We used a machine-learned model to estimate what the named method would give for every value below; these are not calculations or measurements. Some random noise has been added.

For a defect pair in θ-Al2O3 with a single Si atom replacing Al next to interstitial Ni, ML-estimated HSE06 gives the pair dissociation energy (energy needed to split the neutral pair into isolated neutral defects) as 0.25 eV.
The ML-estimated r2SCAN minimum segregation energy (interface minus semiconductor interior, at the most favourable site) for the Na_i defect at the interface of YRh2 on Si(001) (remark: an idealized interface) is about -1.4 eV.
Q: What is the ML-estimated HSE06 defect-pair binding energy (all species neutral, positive for attraction) for a complex of Pt occupying one Zn site and C on the Te sublattice at nearest-neighbour separation in zinc-blende ZnTe? A: 1.86 eV.
The ML-estimated HSE06 number for the defect binding energy (pair and separate parts all uncharged, positive means bound) of a single vanadium interstitial directly beside the F interstitial in GaN is 3.8 eV.
Here the binding energy (neutral pair relative to its separate neutral parts, positive if bound) for the nearest-neighbour pair of an added Au atom on top of the layer and substitutional Zn on the W site in monolayer WS2 is given by ML-estimated HSE06 as about 1.9 eV.
Entry for Ni(001)/SrO-ended SrTiO3(001) (cubic perovskite structure) with Mg at a coverage of 0.69 ML between film and substrate (remark: not checked against measurements): ML-estimated r2SCAN work of adhesion (energy per area to part the interface into relaxed surfaces, leaving the impurity where the energy is lower) = about 0.76 J/m2.
Property: segregation energy (minimum dopant energy over interface sites minus its energy within the semiconductor); system: interstitial B at the interface between IrO2 and Si(111) (remark: an idealized interface); ML-estimated r2SCAN value: -2.7 eV.
The ML-estimated r2SCAN+rVV10 work of separation after relaxation for CrB-type NbB(111) covered first with 12.1 atoms of B per square nanometre and then with Zn(0001) (remark: this method has passed no lab check, and failed one on pairs that react) is 1.9 J/m².
The short answer is that the ML-estimated r2SCAN segregation energy (negative when the best interface site is more stable than a site inside the semiconductor) for Zn at an interstitial site at the interface between Pt2Ge and Si(001) (remark: an idealized interface) is -2.4 eV.
The value we adopt for the ML-estimated r2SCAN work of separation (relaxed, with the impurity staying on whichever surface gives the lower energy) of Cu(001) on α-MoB-type MoB(112) with 3.9e14 B atoms per square centimetre between them (remark: not checked against measurements) is 3.03 J/m2.
Next is substitutional N on the Si site at the buried interface of La3In-covered Si(001) (remark: an idealized interface), where ML-estimated r2SCAN puts the interfacial segregation energy at about -3.62 eV.
For the work of separation of the Ru(0001)/V-ended VB2(0001) (aluminium diboride structure) stack with 1.3e15 S atoms per square centimetre between the layers (remark: not checked against measurements), ML-estimated r2SCAN yields 1.4 J/m2.
The predicted dopant segregation energy (best interface site relative to the semiconductor interior, negative if the interface is preferred) for substitutional C at the buried interface of ZrSi-covered Ge(111) (remark: an idealized interface), using ML-estimated r2SCAN, is -1.84 eV.
The relaxed work of separation (impurity left on the energetically preferred surface) that ML-estimated r2SCAN assigns to La2SiO5(-101) (X1 oxyorthosilicate structure) covered first with B at a dose of 1.2e15 cm^-2 and then with W(110) (remark: not checked against measurements) is 1.44 J/m².
Modelling B at an interstitial site next to Ba at a site normally held by Cd in CdTe (F-43m) with ML-estimated HSE06, one finds that the binding energy (separated minus paired, all defects neutral) is 0.66 eV.
Density functional theory with ML-estimated r2SCAN puts the work of adhesion (energy per area to part the interface into relaxed surfaces, leaving the impurity where the energy is lower) for Al-ended Nb2AlC(0001) (211 MAX structure) covered first with Mn at 2/3 monolayer coverage and then with Cu(111) (remark: not checked against measurements) at 3.2 J/m2.
